Machine-learning estimates, not calculations

LaAlO3 (R-3c), Mo in interstitial configuration in charge state +2, rhombohedral by ML-predicted r2SCAN => migration barrier 1.6 eV
monoclinic HfO2, complex of a F_i interstitial and a Ni atom at an interstitial site by ML-predicted HSE06 (remark: shallow levels aren't counted) => -2/-3 level below the conduction band minimum 0.09 eV
alpha-SnO, Ga on Sn's site next to Re on Sn's site by ML-HSE06 (remark: shallow levels aren't counted) => ε(+2/+1) above the valence band maximum 0.34 eV
wurtzite GaN (P63mc), nearest-neighbor pair of a lithium atom at an interstitial site and arsenic replacing a gallium atom by ML-predicted HSE06 => binding energy (positive if they attract) (As_Ga(0) + Li_i(+1) → As_Ga–Li_i(+1)) 0.4 eV
4H-SiC, substitutional Ti on the Si site paired with the Sn-on-Si substitution at nearest-neighbour distance by ML-predicted HSE06 (remark: shallow levels aren't counted) => (0/-1) level measured from the valence band maximum 3.02 eV
2H-MoS2 (P63/mmc), barium replacing a molybdenum atom beside an As_Mo substitution by estimated HSE06 => binding energy (attraction positive) for As_Mo(-1) + Ba_Mo(-1) → As_Mo–Ba_Mo(-2) 0.68 eV
α-Al2O3, Cl on O's site next to K on Al's site by surrogate HSE06 (remark: shallow levels aren't counted) => energy of the +2/+1 transition above the valence band top 0.33 eV
β-Ga2O3, nearest-neighbour pair of the Ca-on-Ga substitution and the Mg-on-Ga substitution by ML-HSE06 => neutral binding energy 0.55 eV
monoclinic ZrO2, nearest-neighbour configuration of the Sn_Zr substitutional defect and the Nb_Zr substitutional defect by ML-predicted HSE06 => pair binding energy at total charge -2 0.13 eV
WSe2 (P63/mmc), interstitial Ga diffusion, bulk 2H, charge +1 by surrogate HSE06 => rate-limiting migration barrier 1.34 eV
HfZrO4 (Pc), B on Zr's site next to Sc on Zr's site, an ordered alloy by ML-estimated HSE06 => reaction energy gain for B_Zr(0) + Sc_Zr(0) → B_Zr–Sc_Zr(0) 1.07 eV
rutile SnO2, Mg-on-Sn substitution and Ti substituting for Sn side by side by ML-estimated HSE06 (remark: shallow levels aren't counted) => ε(0/-1) referenced to the valence band edge 1.06 eV